# Predictions of a model fitted to DFT for real and hypothetical materials

crystal	method	remark	result
In0.125Ga0.875As0.125Sb0.875/AlAs0.125Sb0.875 on GaSb(110)	ML-HSE06 + spin-orbit coupling	this method failed a lab check	valence-band edge of In₀.₁₂₅Ga₀.₈₇₅As₀.₁₂₅Sb₀.₈₇₅ above that of AlAs₀.₁₂₅Sb₀.₈₇₅ 0.48 eV
Zn₀.₄₃₇₅Cd₀.₅₆₂₅Se/Zn₀.₁₂₅Mg₀.₈₇₅S₀.₃₇₅Se₀.₆₂₅ heterojunction, strained to Ge (110)	ML-HSE06 + spin-orbit coupling	this method failed a lab check	valence-band edge of Zn₀.₄₃₇₅Cd₀.₅₆₂₅Se above that of Zn₀.₁₂₅Mg₀.₈₇₅S₀.₃₇₅Se₀.₆₂₅ 1.03 eV
Al₀.₀₆₂₅Ga₀.₉₃₇₅As₀.₀₆₂₅Sb₀.₉₃₇₅/In₀.₁₂₅Ga₀.₈₇₅Sb heterojunction, strained to In₀.₁₂₅Ga₀.₈₇₅Sb (110)	ML-HSE06 + spin-orbit coupling	this method failed a lab check	valence-band edge of Al₀.₀₆₂₅Ga₀.₉₃₇₅As₀.₀₆₂₅Sb₀.₉₃₇₅ above that of In₀.₁₂₅Ga₀.₈₇₅Sb -0.04 eV
Si₀.₀₉₃₇₅Ge₀.₉₀₆₂₅/GaP₀.₆₂₅Sb₀.₃₇₅ heterojunction, strained to GaAs (001)	ML-HSE06 + spin-orbit coupling	this method failed a lab check	valence-band edge of Si₀.₀₉₃₇₅Ge₀.₉₀₆₂₅ above that of GaP₀.₆₂₅Sb₀.₃₇₅ 0.23 eV
Zn₀.₁₂₅Cd₀.₈₇₅Se/Cd₀.₁₂₅Mg₀.₈₇₅Se₀.₄₃₇₅Te₀.₅₆₂₅ heterojunction, strained to InP (001)	ML-HSE06 + spin-orbit coupling	this method failed a lab check	valence-band edge of Zn₀.₁₂₅Cd₀.₈₇₅Se above that of Cd₀.₁₂₅Mg₀.₈₇₅Se₀.₄₃₇₅Te₀.₅₆₂₅ -0.22 eV
CdS/In₀.₆₈₇₅Ga₀.₃₁₂₅As heterojunction, strained to InP (110)	ML-HSE06 + spin-orbit coupling	this method failed a lab check	valence-band edge of CdS above that of In₀.₆₈₇₅Ga₀.₃₁₂₅As -1.46 eV
MgS/Al0.0625Ga0.9375P0.6875Sb0.3125 on GaAs(110)	ML-HSE06 + spin-orbit coupling	this method failed a lab check	valence-band edge of MgS above that of Al₀.₀₆₂₅Ga₀.₉₃₇₅P₀.₆₈₇₅Sb₀.₃₁₂₅ -2.49 eV
Si₀.₇₁₈₇₅Ge₀.₂₈₁₂₅/Si₀.₉₆₈₇₅Ge₀.₀₃₁₂₅ heterojunction, strained to Si₀.₅Ge₀.₅ (001)	ML-HSE06 + spin-orbit coupling	this method failed a lab check	valence-band edge of Si₀.₇₁₈₇₅Ge₀.₂₈₁₂₅ above that of Si₀.₉₆₈₇₅Ge₀.₀₃₁₂₅ 0.12 eV